# Properties predicted by machine learning for materials that may not exist (not calculations)

Crystal & Space group & Case & Method & Remark & Result \\
\hline
ZnCdAgBiSe$_{4}$ & #65 & - & ML-r²SCAN and r²SCAN+rVV10 & - & static relative permittivity 49.7 \\
a-(In$_{2}$O$_{3}$)$_{0.452}$(Ga$_{2}$O$_{3}$)$_{0.161}$(SiO$_{2}$)$_{0.258}$(SnO$_{2}$)$_{0.129}$ & - & - & ML-r²SCAN & a learned potential made the glass & static dielectric constant ε$_{0}$ 13.0 \\
a-(B$_{2}$O$_{3}$)$_{0.56}$(Al$_{2}$O$_{3}$)$_{0.138}$(SiO$_{2}$)$_{0.276}$(P$_{2}$O$_{5}$)$_{0.026}$ & - & - & ML-r²SCAN with HSE06's shift & a learned potential made the glass; this method failed a lab check & estimated Tauc-plot optical bandgap 7.58 eV \\
amorphous Sb15Ge3Se54Te28 & - & - & ML-r²SCAN+rVV10 & a learned potential made the glass & energy of formation -0.02 eV atom⁻¹ \\
Cu2Be2GeO5 & Cmc21 & - & ML-r²SCANh & without LO-TO splitting & ω$_{max}$(Γ) 923 cm-1 \\
film of VIr on ZnO(000-1) & - & - & ML-r²SCAN with HSE06 band edges & this method failed a lab check & electron injection barrier 0.03 eV \\
Ga$_{3}$S$_{3}$(VS$_{4}$) & #160 & - & ML-r²SCAN & - & hole eff. mass 1.33 m_0 \\
Ni & P6/mmm & dilute Cu solute & ML-r²SCAN & - & solution energy referenced to the solute's elemental chemical potential 0.17 eV \\
HfMo$_{2}$(100)/InGaN$_{2}$(100) [wurtzite (11-20)] stack & - & - & ML-r²SCAN+rVV10 with HSE06 band edges & this method failed a lab check & electron injection barrier -0.13 eV \\
Be$_{2}$Zn$_{2}$SiSe$_{6}$ & #9 & - & ML-r²SCAN+rVV10 & - & isotope-pure κ$_{ph}$ at T = 300 K, averaged over directions (BTE, r2SCAN) 8.7 W/(m·K) \\
HfSnRuAu & #129 & (113) surface plane & an ML model of the study of adsorption in HSE06+D4 (starting from r²SCAN+rVV10's structures) & - & adsorption energy ΔE_H calculated with HSE06+D4 -0.71 eV \\
amorphous Ca76Ti13B6W5 & - & - & ML-r²SCAN & a learned potential made the glass & energy of formation 0.15 eV atom⁻¹ \\